Estimated by a model fitted to DFT

| compound | case | method | remark | result |
|---|---|---|---|---|
| monoclinic HfO2 | copper atom at an interstitial site beside substitutional silicon on the oxygen sublattice | surrogate HSE06 | shallow levels aren't counted | transition level above valence band (-1/-3) 5.3 eV |
| 4H-SiC | first-neighbour pair formed by O occupying one Si site and one Cu atom in an interstitial position | estimated HSE06 | shallow levels aren't counted | +1/0 thermodynamic level below the CBM 1.11 eV |